# Values estimated by a neural network for materials that may not exist (not first-principles results)

Co24BP11 (P-62m) by ML-r2SCAN => electronic DOS g(EF) 0.375 per eV per atom